Ta3RhAl2C (No. 227); ML-r²SCAN; plasma frequency 2.24 eV
Ba3Sr6Ga4Sn6 (P-6m2); ML-r²SCAN; plasma frequency 1.53 eV
La2Au2Al (No. 127); ML-r²SCAN; plasma frequency 3.73 eV
La5Si3 (No. 140); ML-r²SCAN; plasma frequency 1.99 eV
Ti2CuAl (No. 123); ML-r²SCAN; plasma frequency 4.06 eV
V4Pd3Se12 (No. 12); ML-r2SCAN+rVV10; plasma frequency 1.64 eV
Ni2VGa (No. 139); ML-r²SCAN; plasma frequency 2.88 eV
Nb12SnSb3 (No. 47); ML-r²SCAN; plasma frequency 2.56 eV
Sr4CaTa3O12 (No. 229); ML-r²SCAN; plasma frequency 2.15 eV
MgAgInSn (No. 164); ML-r²SCAN; plasma frequency 6.00 eV
LaMg3In4 (No. 10); ML-r²SCAN; plasma frequency 4.87 eV
TbLu8Mg8Sc7Ge16 (P-3); ML-r²SCAN; plasma frequency 1.22 eV
Hf2NbZn6 (No. 191); ML-r²SCAN; plasma frequency 3.78 eV
Hf2Mn3As (R-3m); ML-r²SCAN; plasma frequency 2.44 eV
BaCr2As2 (I4/mmm); ML-r²SCAN; plasma frequency 2.96 eV
Ni2Hg3Zn4 (No. 12); ML-r²SCAN; plasma frequency 5.73 eV